Task: estimate the ML-r2SCAN with HSE06 band edges result for an erbium-on-hafnium substitution (Er_Hf) in zircon-type HfSiO4 (in the growth that favours it most) (remark: further charges may be stable).
Answer: defect formation energy with EF halfway between the VBM and CBM -0.7 eV

Q: What does ML-r2SCAN with HSE06 band edges give for interstitial Au in Zr3BN5 [C2/m] (in the growth that favours it most) (remark: further charges may be stable)?
A: The defect formation energy with EF halfway between the VBM and CBM is 4.3 eV.

Q: What does ML-r2SCAN with HSE06 band edges give for an iodine-on-oxygen substitution (I_O) in monoclinic Sr4O4Se3 [Pm] (in the growth that favours it most) (remark: further charges may be stable)?
A: The defect formation energy with EF halfway between the VBM and CBM is 2.8 eV.

Q: What does ML-r2SCAN with HSE06 band edges give for a nitrogen-on-oxygen substitution (N_O) in monoclinic Er3LiGe2O8F2 [C2/c] (in the growth that favours it most) (remark: further charges may be stable)?
A: The defect formation energy with EF halfway between the VBM and CBM is 2.5 eV.

Q: What does an ML model of the study of a defect (r2SCAN, against HSE06's band edges, with one trapped carrier's self-interaction removed) give for a terbium-on-neodymium substitution (Tb_Nd) in triclinic AgV2NdP2O12 [P-1] (remark: further charges may be stable)?
A: The defect formation enthalpy at mid-gap EF under the growth conditions most favourable to the defect is 0.3 eV.

Task: estimate the ML model of the study of a defect (r2SCAN, against HSE06's band edges) result for chlorine in an interstitial position (Cl_i) in monoclinic ordered CuAlTe0.5S1.5 [C2] (remark: further charges may be stable).
Answer: defect formation enthalpy at mid-gap EF under the growth conditions most favourable to the defect 2.9 eV

Q: What does an ML model of the study of a defect (r2SCAN, against HSE06's band edges) give for interstitial H in Cd2Ge2AsP3 [C2] (remark: further charges may be stable)?
A: The defect formation enthalpy at mid-gap EF under the growth conditions most favourable to the defect is 1.3 eV.

Task: estimate the ML model of the study of a defect (r2SCAN+rVV10, against HSE06's band edges) result for hydrogen in an interstitial position (H_i) in rhombohedral LaPb2At [R-3m] (remark: further charges may be stable).
Answer: defect formation enthalpy at mid-gap EF under the growth conditions most favourable to the defect 1.0 eV

Task: estimate the ML-r2SCAN+rVV10 with HSE06 band edges result for an iron-on-cobalt substitution (Fe_Co) in triclinic Tc2Co6Ta3Y3Sb8 [P-1] (in the growth that favours it most) (remark: further charges may be stable).
Answer: defect formation energy with EF halfway between the VBM and CBM 0.4 eV

Task: estimate the ML-r2SCAN+rVV10 with HSE06 band edges result for Te vacancy in Ti4SnTe2Se19 [C2/c] (in the growth that favours it most) (remark: further charges may be stable).
Answer: defect formation energy with EF halfway between the VBM and CBM 0.8 eV

Task: estimate the ML-r2SCAN with HSE06 band edges result for a sulfur-on-selenium substitution (S_Se) in rhombohedral Rh2Ge3Se3 [R-3] (in the growth that favours it most) (remark: further charges may be stable).
Answer: defect formation energy with EF halfway between the VBM and CBM 0.0 eV

Task: estimate the ML-r2SCAN with HSE06 band edges result for an aluminum-on-silicon substitution (Al_Si) in clinobarylite (Be2BaSi2O7) (in the growth that favours it most) (remark: further charges may be stable).
Answer: defect formation energy with EF halfway between the VBM and CBM -0.2 eV